At the ML-r2SCAN level, hexagonal Ta$_3$SbSe$_3$ (P6$_3$/m, No. 176) shows a 633 nm reflectance of 40.6 %.